Compound & Space group & System & Method & Remark & Result \\
\hline
barium niobium oxide (Ba₄Nb₂O₉) & P321 & - & ML-DFT-HSE06 & - & predicted band gap 5.14 eV \\
ordered Ba₀.₆Sr₀.₄O & P6₂22 & - & ML-DFT-r2SCAN & - & ion-clamped dielectric constant (r²SCAN) 3.87 \\
lanthanum orthoarsenate & I4₁/amd & (100)-oriented surface & ML-DFT-r2SCAN & - & VBM depth below vacuum 7.38 eV \\
zirconium tantalum carbide (ZrTa₂C₃) & C2/c & neutral v(C) defect, at the C-rich extreme & ML-DFT-r2SCAN & - & defect formation enthalpy ΔHf 0.77 eV \\
intermetallic La₈AuIn₂ & C2/m & (401̄)-oriented surface & ML-DFT-r2SCAN & - & work function φ 2.97 eV \\
Zn (0001)/γ-LiAlO2-type LiAlO₂ (100) interface & - & - & ML-r²SCAN+rVV10 & this method failed a lab check & separation work 0.40 J m⁻² \\
intermetallic Ir₂MnW & P4/mmm & - & ML-DFT-r2SCAN & - & predicted band gap 0.00 eV \\
intermetallic Cu₂Pd₇Sn₃ & I4/mmm & (116)-oriented surface & ML-DFT-r2SCAN & - & work function φ 4.65 eV \\
RuAl (110)/pseudobrookite-type Ta₃N₅ (110) interface & - & - & ML-r²SCAN+rVV10 & this method failed a lab check & separation work 2.15 J m⁻² \\
amorphous S-Se-Sb-As-Si (25 at.% Se, 22 at.% Sb, 20 at.% As and 7 at.% Si, balance S) & - & - & an ML model of a learned potential & - & mass density (ρ) 4.03 g/cm3 \\
amorphous Hf42Al33Zr25 oxynitride with 12% N & - & - & ML-DFT-r2SCAN & a learned potential made the glass & DC dielectric constant 18.2 \\
H-terminated diamond (110)/BeCu interface & - & - & ML-r²SCAN with HSE06 band edges & this method failed a lab check & n-type Schottky barrier 4.91 eV \\
amorphous ScO₁.₀₉N₀.₂₇ deposited on Si & - & - & ML-r²SCAN with hybrid band edges & a learned potential made the glass; this method failed a lab check & conduction band offset ΔEc (positive if lower in the semiconductor) 1.27 eV \\
caesium uranyl nitrate & R3̄c & - & ML-DFT-HSE06 & - & electronic part of the relative permittivity (εel) 2.30 \\
SbP2O7 & Pna21 & (101) surface, from the bulk band edges & ML-DFT-r2SCAN & - & VBM depth below vacuum 8.31 eV \\
trigonal La₂O₂S (0001) contacted by cubic CuAu₃ (111) & - & - & ML-r²SCAN+rVV10 with HSE06 band edges & this method failed a lab check & n-type Schottky barrier 2.13 eV \\
BiZrPtS3 & P212121 & - & ML-DFT-r2SCAN & without LO-TO splitting & ω_max(Γ) 363 1/cm \\
cubic La₂Hf₂O₇ (110) contacted by monoclinic TaSb₂ (201̄) & - & - & ML-r²SCAN+rVV10 with HSE06 band edges & this method failed a lab check & n-type Schottky barrier 2.62 eV \\
LaIr5 on N-terminated diamond(001) & - & - & ML-r²SCAN with HSE06 band edges & this method failed a lab check & n-type Schottky barrier 3.37 eV \\
SiGe (100)/Yb₃Si₅ interface & - & - & ML-DFT-r2SCAN & - & interfacial energy 0.80 J m⁻² \\
SrRh(BO₃)₂ & R3̄ & neutral v(O) defect, at the O-rich extreme & ML-r²SCAN+U & - & defect formation enthalpy ΔHf 2.95 eV \\
amorphous Sb-Zn-Se (40 at.% Zn and 12 at.% Se, balance Sb) & - & - & ML-r²SCAN+rVV10 & a learned potential made the glass & mass density (ρ) 5.84 g/cm3 \\
intermetallic ReFe₇Ir₂₄ & I4/mmm & (116)-oriented surface & ML-DFT-r2SCAN & - & γ_surf 2.70 J m⁻² \\
cubic TmN (100) deposited on cubic Cu₃NbSe₄ (100) & - & - & ML-r²SCAN+rVV10 with HSE06 band edges & 4f levels left out & valence band offset ΔEv (positive if lower in the substrate) 1.20 eV \\
Mg₄BiSbN & Cmcm & (130)-oriented surface & an ML model of the study of adsorption in HSE06 (starting from r²SCAN's structures) & - & ΔE_ads(OH) at the HSE06 level -1.24 eV \\
Sb (0001)/Si-terminated A15-type V₃Si (111) interface & - & - & ML-r²SCAN+rVV10 & this method failed a lab check & separation work 1.90 J m⁻² \\
calcium zinc iron silicide (Ca₁₇Zn₇Fe₄Si₁₁) & Fm3̄m & - & ML-DFT-r2SCAN & - & formation energy from the elements -0.40 eV/atom \\
K₂Hf₁₀Si₃N₁₈ & P1̄ & - & ML-DFT-r2SCAN & - & formation energy from the elements -1.62 eV/atom \\
lanthanum beryllium phosphide (LaBe₃P₃) & Pnma & - & ML-DFT-r2SCAN & - & plasma frequency 0.94 eV \\
Pd5Te4 & P21/c & (100) surface & an ML model of the study of adsorption in HSE06+D4 (starting from r²SCAN's structures) & - & adsorption energy ΔE_H calculated with HSE06+D4 0.06 eV \\
intermetallic VCo₅Pt₆ & Cmmm & - & ML-DFT-r2SCAN & - & formation energy from the elements -0.25 eV/atom \\
P-3m1 SnSe2(0001) on I4/mmm Ba2ZnN2(001) & - & - & ML-r²SCAN+rVV10 & this method failed a lab check & ideal work of separation (W_sep) 0.89 J m⁻² \\